Machine-learning estimates, not calculations

4H-SiC in P63mc, vanadium (V, which isn't a vacancy) on C's site next to interstitial Cl
functional: ML-estimated HSE
remark: shallow levels aren't counted
transition level below conduction band (0/-1): 0.36 eV

zinc-blende SiGe in F-43m, vacancy of Ge next to interstitial N, an ordered alloy
functional: ML-estimated HSE
remark: shallow levels aren't counted
transition level below conduction band (+1/0): 0.99 eV

sinoite (disilicon dinitride oxide), nearest-neighbor Te_O–H_i pair
functional: estimated HSE
remark: shallow levels aren't counted
transition level below conduction band (+2/+1): 6.42 eV

monoclinic zirconium(IV) oxide in P2_1/c, #14, nearest-neighbor Be_Zr–Ca_Zr pair
functional: ML-predicted HSE
remark: shallow levels aren't counted
transition level below conduction band (-2/-4): 3.01 eV

wurtzite GaN in P63mc, Te on N's site next to interstitial C
functional: ML-estimated HSE
remark: shallow levels aren't counted
transition level below conduction band (+1/0): 0.83 eV